ML estimates

When the β-(AlxGa1−x)2O3 (x = 0.125)/β-Al1.25In0.25Ga0.5O3 interface on a (−201) β-Al0.5Ga1.5O3 substrate is calculated with an ML model of a dielectric-dependent hybrid with spin–orbit coupling (remark: this method failed a lab check), the electron barrier from the first layer into the second is 0.58 eV.